Ag2NaFeF6 in Fm-3m
functional: ML-r²SCAN+U+rVV10
effective mass of a hole (m*h): 8.9 m_e

monoclinic CuLiB3N3I2 in P2
functional: ML-r²SCAN+rVV10
effective mass of a hole (m*h): 1.02 m_e

rhombohedral ScAgSeS in R3m
functional: ML-r2SCAN
effective mass of a hole (m*h): 0.58 m_e

KMn2Ga4AuSe8 in I-4
functional: ML-r²SCAN+rVV10
effective mass of a hole (m*h): 1.55 m_e

AgTaMoO6 in P-3m1
functional: ML-r2SCAN
effective mass of a hole (m*h): 1.69 m_e

Na3Sb7ClF23 in P63
functional: ML-r2SCAN
effective mass of a hole (m*h): 12.5 m_e

trigonal OsSrRaO6 in P312
functional: ML-r2SCAN
effective mass of a hole (m*h): 4.1 m_e

InCS in P-1
functional: ML-r2SCAN
effective mass of a hole (m*h): 0.74 m_e

monoclinic Ba5Se2O10 in Cc
functional: ML-r²SCAN+U
effective mass of a hole (m*h): 10.6 m_e

orthorhombic PdRbF5 in Imma
functional: ML-r2SCAN
effective mass of a hole (m*h): 2.55 m_e

tetragonal Ag2MgK4Te2O10 in I-4c2
functional: ML-r2SCAN
effective mass of a hole (m*h): 1.81 m_e

triclinic Zn14TeSe11O10 in P-1
functional: ML-r²SCAN+rVV10
effective mass of a hole (m*h): 1.59 m_e